Estimates, from a fitted model

For each compound: ML-estimated bulk modulus [GPa]; ML-estimated rigidity [GPa]; ML-estimated volume per atom [Å³]; ML-estimated Debye temperature [K]
CuPdO2 = 156 42.8 11.42 340
Sr2CaTl2(ZnO4)2 (space group I4/mmm) = 114 46.9 13.82 337
EuCoO3 = 177 85 10.76 441
Cs8Co5O10 = 28.8 11.9 23.3 183
Sc2Se3 = 56 33.8 23.9 297
Y10Au4O21 = 150 67 13.57 400
Ni11Zn3Co6 = 173 73 11.46 425
Nb2NC = 310 187 10.78 651